Surrogate-model predictions

At the ML-r2SCAN+rVV10 level, WTe2 (001) on TiS3 (10-1) (remark: this method failed a lab check: work of separation) shows a W_sep of 0.3 J/m^2. According to ML-r2SCAN+rVV10, CaS (100) on RuSb2 (010) has a W_sep of 0.4 J/m^2.